Estimates, from a fitted model

For each compound: ML-estimated second-order elastic constant C12 [gigapascals]; ML-estimated elastic modulus E [GPa]; ML-estimated isotropic shear modulus [GPa]; ML-estimated melting temperature T_m [kelvins]
Ca3CoSi2 | 32.4, 80, 34.3, 1400
V0.95Fe0.05 | 128, 110, 46.5, 2000
Na4SO4Te | 21.2, 43, 17.3, 880
KCl0.14Br0.86 | 6.4, 20, 8.0, 970
ZnBrF | 29.5, 43, 16.8, 820
F2 | 3.57, 9, 3.52, 78
Cl2CsRb | 7.9, 22, 8.5, 890
Cu1.35Pt0.65 | 152, 170, 63, 1400